Estimates, from a fitted model

# ML-estimated lattice parameter [Å]; ML-estimated ΔH_f [eV/atom]; ML-estimated bulk modulus [GPa]
PtBiLi₂ (F-43m, cubic): 6.3, -0.58, 79
ReErBa₂O₆ (Fm-3m, cubic): 8.2, -2.96, 156
CaGe0.3705Si0.8645Ir0.665As2 (I4/mmm): 7.6, -0.69, 77
SnHoLa₂ (Fm-3m, cubic): 5.09, -0.56, 44.6
Sn₄Pd₆Er (P-6m2, hexagonal): 7.3, -0.72, 121
Lu₂SiBr₂ (P-3m1, trigonal): 4.06, -1.53, 31.8
Rb3InO8 (I-42m): 7.5, -1.12, 31.0
Co₄Nb₅P₄ (I4/m, tetragonal): 7.5, -0.84, 221